crystal, theory, remark, DC dielectric constant
La0.55Si0.45O1.05N0.45 glass, ML-r²SCAN, a learned potential made the glass, 18.3
(Al2O3)0.608(SiO2)0.333(Ga2O3)0.058 glass, ML-r²SCAN, a learned potential made the glass, 7.8
(HfO2)0.582(Ta2O5)0.206(Nb2O5)0.121(Al2O3)0.092 glass, ML-r²SCAN, a learned potential made the glass, 17.6
amorphous In58Sn29W13 oxide, ML-r²SCAN, a learned potential made the glass, 16.2